Properties predicted by machine learning for known or invented materials

Crystal	Space group	Theory	Density-of-states mass of conduction electrons [mₑ]
Mn8H20N22O6	No. 2	ML-r2SCAN+rVV10	4.7
MgMnSiO4	Pnma	ML-r2SCAN+U	0.44
cubic antiperovskite Mg3PN	-	ML-r²SCAN	0.75
Ce3Hg6Ge2SbAs12	No. 2	ML-r²SCAN	1.00
KBaB4O6F3	P21/c	ML-r2SCAN+U	0.61
Na3Mg2PaS6	No. 12	ML-r²SCAN	25.6
Be9Zn6W5O30	No. 111	ML-r²SCAN	1.89
Th3AsN3	R-3	ML-r²SCAN	0.57